Machine-learning estimates, not calculations

{"formula": "Im-3m V(100) on R-3m NaTmS2(0001)", "xc": "surrogate r²SCAN+rVV10", "remark": "this method failed a lab check: work of separation", "W_sep [J m⁻²]": 1.26}
{"formula": "hexagonal BaAg5 (0001) deposited on cubic LaPd3 (100)", "xc": "surrogate r²SCAN+rVV10", "W_sep [J m⁻²]": 2.67}
{"formula": "D022 NbGa3 (101) deposited on cubic HfC (100)", "xc": "surrogate r²SCAN+rVV10", "W_sep [J m⁻²]": 2.19}
{"formula": "hexagonal SrAgP (10-14) deposited on cubic CsAu (110)", "xc": "surrogate r²SCAN+rVV10", "W_sep [J m⁻²]": 0.77}
{"formula": "orthorhombic BaTiO3 (010) deposited on antifluorite K2Te (111)", "xc": "surrogate r²SCAN+rVV10", "W_sep [J m⁻²]": 0.27}
{"formula": "orthorhombic SnS (100) deposited on rocksaline MgMoN2 (10-12)", "xc": "surrogate r²SCAN+rVV10", "W_sep [J m⁻²]": 0.64}
{"formula": "rhombohedral SrSn2As2 (0001) deposited on monoclinic LuNbO4 (22-1)", "xc": "surrogate r²SCAN+rVV10", "remark": "this method failed a lab check: work of separation", "W_sep [J m⁻²]": 0.46}
{"formula": "B2 TiTc (100) deposited on cubic ZnSe2 (110)", "xc": "surrogate r²SCAN+rVV10", "remark": "this method failed a lab check: work of separation", "W_sep [J m⁻²]": 3.26}